Estimates, from a fitted model

For each compound: ML-estimated unit-cell parameter c [nm]; ML-estimated modulus of elasticity [GPa]; ML-estimated characteristic Debye temperature [K]; ML-estimated average volume per atom [Å³ per atom]; ML-estimated microhardness [gigapascals]
tetragonal LiRbS$_{2}$Zn (I4/mmm): 1.199 54 297 21.8 1.8
tetragonal BrFZn (P4/nmm): 0.695 45 233 19.34 1.2
hexagonal CsGe$_{8}$Li$_{7}$ (P6$_{3}$mc): 0.994 41 273 22.0 3.0
tetragonal MgRuSc$_{2}$ (P4/mmm): 0.849 100 344 19.57 2.3
tetragonal Mn$_{2}$O$_{8}$PbV$_{2}$ (I4$_{1}$cd): 0.937 90 355 13.12 4.4
I4/mmm BaO2B2: 1.288 110 397 14.55 8
trigonal Ca$_{2}$F$_{6}$Ge (P$\bar{3}$m1): 0.649 73 377 14.01 2.7
rhombohedral Al$_{2}$B$_{3}$Na$_{3}$O$_{9}$ (R$\bar{3}$c): 1.564 90 520 11.28 5.6